Surrogate-model predictions

We ran ML-estimated hybrid DFT (HSE06) on a defect pair of potassium on the hafnium site and strontium on the hafnium site in HfZrO4 (Pc, #7) (atomically ordered alloy) (remark: shallow levels aren't counted) and found that its charge-state transition level (3−/5−) under the CBM is 3.42 eV. We ran ML-predicted hybrid DFT (HSE06) on interstitial Cl next to interstitial Ni in hexagonal La2O3 (P-3m1) and found that its binding energy Eb for Cl_i^- + Ni_i^+ ⇌ (Cl_i–Ni_i)^0 (energy cost of separating the pair) is 0.61 eV. When Hf migration by the interstitial mechanism in Cu2O (Pn-3m) (cuprite, charge +1) is calculated with ML-predicted DFT (r2SCAN), the migration barrier is 0.81 eV. We ran surrogate hybrid DFT (HSE06) on a defect pair of carbon on the tungsten site and molybdenum on the tungsten site in tungstenite (WS2) (P6_3/mmc, #194) and found that its binding energy Eb for C_W^0 + Mo_W^0 ⇌ (C_W–Mo_W)^0 (energy cost of separating the pair) is -0.03 eV. We ran estimated hybrid DFT (HSE06) on Te on O's site next to interstitial F in monoclinic HfO2 (P21/c) and found that its binding energy Eb for neutral pair from neutral constituents (energy cost of separating the pair) is 1.84 eV. We ran ML-estimated hybrid DFT (HSE06) on a defect pair of iron on the cadmium site and nitrogen on the tellurium site in zinc-blende CdTe (F-43m, #216) (remark: shallow levels aren't counted) and found that its charge-state transition level (0/−) referenced to the VBM is 0.41 eV. When a defect pair of hafnium on the silicon site and hafnium on the silicon site in sinoite (Si2N2O) is calculated with ML-estimated hybrid DFT (HSE06) (remark: shallow levels aren't counted), the charge-state transition level (−/2−) referenced to the VBM is 5.87 eV. When a defect pair of calcium on the gallium site and lanthanum on the gallium site in wurtzite GaN (P6_3mc, #186) is calculated with surrogate hybrid DFT (HSE06) (remark: shallow levels aren't counted), the charge-state transition level (0/−) referenced to the VBM is 0.74 eV. When a defect pair of beryllium on the silicon site and lutetium on the carbon site in 4H-SiC is calculated with ML-hybrid DFT (HSE06), the binding energy Eb for Be_Si^2- + Lu_C^0 ⇌ (Be_Si–Lu_C)^2- (energy cost of separating the pair) is 1.6 eV. When P migration by the interstitial mechanism in SrTiO3 (I4/mcm) (tetragonal, charge +3) is calculated with estimated DFT (r2SCAN), the migration barrier is 1.16 eV. When a defect pair of iron on the aluminum site and zinc on the aluminum site in wurtzite AlN is calculated with ML-hybrid DFT (HSE06) (remark: shallow levels aren't counted), the charge-state transition level (+/0) referenced to the VBM is 0.23 eV. We ran ML-predicted hybrid DFT (HSE06) on a vacancy of Si next to interstitial vanadium (V, which isn't a vacancy) in alpha-quartz SiO2 (P3221) (remark: shallow levels aren't counted) and found that its charge-state transition level (2−/3−) referenced to the VBM is 6.54 eV. We ran estimated DFT (r2SCAN) on interstitial iron diffusion in anatase TiO2 (charge state +4) and found that its migration barrier is 0.96 eV. We ran estimated hybrid DFT (HSE06) on interstitial F next to interstitial vanadium (V, which isn't a vacancy) in diamond-cubic Ge (Fd-3m) and found that its binding energy Eb for F_i^- + vanadium_i^+ ⇌ (F_i–vanadium_i)^0 (energy cost of separating the pair) is 0.77 eV. We ran surrogate hybrid DFT (HSE06) on a defect pair of cadmium on the gallium site and nitrogen on the oxygen site in beta-Ga2O3 (C2/m, #12) and found that its binding energy Eb for Cd_Ga^- + N_O^+ ⇌ (Cd_Ga–N_O)^0 (energy cost of separating the pair) is 0.45 eV. When interstitial silver diffusion in rock-salt MgO (charge state 0) is calculated with ML-predicted DFT (r2SCAN), the migration barrier is 0.64 eV.